Surrogate-model predictions

formula  system  method  binding energy (positive if they attract) (P_Hf(+1) + v_Hf(-4) → P_Hf–v_Hf(-3)) [eV]
baddeleyite-type HfO2  defect pair of a Hf-site vacancy and a P atom occupying a Hf lattice site  surrogate HSE06  2.22